Predictions of a model fitted to DFT for materials that may not exist (not first-principles results).

* Sr(111) bonded to ZnO(10−10) (wurtzite type): ML-r2SCAN+rVV10 with HSE06 band edges Schottky barrier height for electrons -0.45 eV
* Hf6Tl2Zn9In [P-4]: ML-DFT (r2SCAN) bulk elastic modulus 109 GPa
* melt-quenched amorphous Si24As9Sb25Te42 (at.%): ML-DFT (r2SCAN) (remark: a learned potential made the glass) static relative permittivity 21.5
* Li2SiS3 [Cmc21]: ML-hybrid DFT (HSE06) predicted band gap 4.19 eV
* MgAsS [Pnma]: ML-DFT (r2SCAN) hole mass 0.58 m_0
* Pm-3m TiRu(110)/Cmc21 Si2N2O(010) interface: ML-r2SCAN+rVV10 with HSE06 band edges (remark: this method failed a lab check) Schottky barrier height for electrons 3.64 eV
* K2BaZnSnCl10 [P21/c]: ML-r2SCAN+rVV10 hole mass 7.2 m_0
* amorphous Al47Hf29Y24 oxynitride with 32% N: ML-r2SCAN with HSE06's shift (remark: a learned potential made the glass; this method failed a lab check) predicted Tauc gap energy E_T 4.02 eV